Within ML-r²SCAN+rVV10 with HSE06 band edges, Pt3Sn(111) on MgWO4(010) (wolframite structure) is found to have a Φ_Bn of 1.31 eV.
Within ML-r²SCAN+rVV10 with HSE06 band edges, the Pd(001)/CaTiO3(100) (orthorhombic perovskite structure) interface is found to have a Φ_Bn of 0.61 eV.